Estimates for ideal, clean interfaces

At the ML-estimated r²SCAN+rVV10 level, the cubic CoCr₂O₄(100)/cubic GeTe(100) interface shows a work of separation of 1.3 J/m².
According to ML-estimated r²SCAN+rVV10, the orthorhombic SrZnO₂(100)/rhombohedral YOF(0001) interface has a work of separation of 0.4 J/m².
According to ML-estimated r²SCAN+rVV10, the D8m W₅Si₃(110)/Nowotny–Juza LiZnN(110) interface (remark: this method failed a lab check: work of separation) has a work of separation of 2.8 J/m².
At the ML-estimated r²SCAN+rVV10 level, the CsCl-type VTc(100)/orthorhombic ZrSi(111) interface shows a work of separation of 4.3 J/m².
At the ML-estimated r²SCAN+rVV10 level, the ε-GaSe(0001)/trigonal Ag₂BaS₂(0001) interface shows a work of separation of 0.4 J/m².
According to ML-estimated r²SCAN+rVV10, the cubic MgPd(111)/hexagonal VB₂(101̄1) interface has a work of separation of 2.7 J/m².
According to ML-estimated r²SCAN+rVV10, I4/mmm Bi2O2Te(101) on R-3m YOF(0001) has a work of separation of 0.3 J/m².
According to ML-estimated r²SCAN+rVV10, Pm-3m Ni3Si(111) on Ibam SiSe2(010) (remark: this method failed a lab check: work of separation) has a work of separation of 0.8 J/m².